Estimates from a network trained on simulations for materials that may not exist (not calculations).

When BaCrCu2 (R3m) is calculated with ML-r²SCAN, the ħω_p is 2.95 eV.
We ran ML-r²SCAN on Mn3FeNi6 (P4/mmm) and found that its ħω_p is 5.13 eV.
We ran ML-r²SCAN on Nd3Zn11 (Immm, orthorhombic) and found that its ħω_p is 3.58 eV.
We ran ML-r²SCAN on copper(I) hexafluoroantimonate (Fm-3m, cubic) and found that its ħω_p is 0.91 eV.